ML-HSE gives Ca5MgHfS8 in Immm a predicted minimum direct energy gap of 2.89 eV.
ML-r2SCAN+rVV10 shifted to the HSE06 gap gives TlBiCuI6 in Imm2 a refractive index at 589 nm of 2.44.
ML-r²SCAN predicts that Mg3Pd3Al in R-3m has a minimum unscreened plasma frequency of 5.07 eV.
ML-r²SCAN predicts that Sc2Ir4Sn3Ni in P-4m2 has a predicted Eg^SOC of 0.00 eV.